Neural-network predictions (not calculations)

Q: What does ML-r2SCAN give for CaZrGe₂O₇ (C2, no. 5)?
A: The conduction-band effective mass is 0.50 m_0.

Q: What does ML-r2SCAN+U give for CaVF₅ (C2/c, no. 15)?
A: The conduction-band effective mass is 21.7 m_0.

Q: What does ML-r2SCAN+rVV10 give for CuFeV₄O₁₂ (C2, no. 5)?
A: The conduction-band effective mass is 6.4 m_0.

Task: estimate the ML-r2SCAN result for TlGa₂₆As₂₇ (F-43m, no. 216).
Answer: conduction-band effective mass 0.057 m_0

Task: estimate the ML-r2SCAN+rVV10 result for Li₂BeCl₄ (R-3, no. 148).
Answer: conduction-band effective mass 0.51 m_0

Q: What does ML-r2SCAN+rVV10 give for Ni(HF)₂(AsF₆)₂ (P-1, no. 2)?
A: The conduction-band effective mass is 5.7 m_0.

Q: What does ML-r2SCAN give for Sm3BeIrS7 (P63)?
A: The conduction-band effective mass is 1.32 m_0.

Q: What does ML-r2SCAN+U give for BaIn2TiF8 (P2/m)?
A: The conduction-band effective mass is 5.6 m_0.

Q: What does ML-r2SCAN give for Li₃CeBi₂S₆ (C2/m, no. 12)?
A: The conduction-band effective mass is 0.94 m_0.

Q: What does ML-r2SCAN give for LiTl₂CoF₆ (Fm-3m, no. 225)?
A: The conduction-band effective mass is 14.3 m_0.

Task: estimate the ML-r2SCAN result for LiCu₂PS₄ (I-42m, no. 121).
Answer: conduction-band effective mass 0.86 m_0

Q: What does ML-r2SCAN give for CuZn₈Al₁₅O₃₂ (R-3m, no. 166)?
A: The conduction-band effective mass is 8.3 m_0.

Task: estimate the ML-r2SCAN+rVV10 result for C₁₁H₁₉NSn (P-4m2, no. 115).
Answer: conduction-band effective mass 1.92 m_0

Q: What does ML-r2SCAN give for Cs₂K₃NbO₅ (C2/m, no. 12)?
A: The conduction-band effective mass is 0.58 m_0.

Task: estimate the ML-r2SCAN+rVV10 result for Mg₃Cd₂Ga₃Se₉ (C2, no. 5).
Answer: conduction-band effective mass 0.30 m_0

Task: estimate the ML-r2SCAN+rVV10 result for Ba₂SmInTe₅ (Cmc2₁, no. 36).
Answer: conduction-band effective mass 0.260 m_0

Q: What does ML-r2SCAN+rVV10 give for Cs₁₅Rb₃SCl₂₀ (C2/m, no. 12)?
A: The conduction-band effective mass is 4.1 m_0.

Task: estimate the ML-r2SCAN+rVV10 result for CsAgNpTe₃ (Cmcm, no. 63).
Answer: conduction-band effective mass 4.2 m_0

Q: What does ML-r2SCAN+rVV10 give for AlIn₃Sn₃Rh₂O₁₅ (P2₁/c, no. 14)?
A: The conduction-band effective mass is 0.31 m_0.

Q: What does ML-r2SCAN give for Rb₃BAs₂O₈ (P-43m, no. 215)?
A: The conduction-band effective mass is 0.53 m_0.

Q: What does ML-r2SCAN+rVV10 give for K₂Co₂(SO₄)₃ (P2₁2₁2₁, no. 19)?
A: The conduction-band effective mass is 40 m_0.

Q: What does ML-r2SCAN, without spin-orbit coupling, over all directions give for Mg₄HfN₄ (I4/m, no. 87)?
A: The conduction-band effective mass is 0.38 m_0.

Q: What does ML-r2SCAN+rVV10 give for Cs₃K₂AuBi₂ (R-3m, no. 166)?
A: The conduction-band effective mass is 0.204 m_0.

Task: estimate the ML-r2SCAN result for Cu₂FeGaS₄ (R-3c, no. 167).
Answer: conduction-band effective mass 4.5 m_0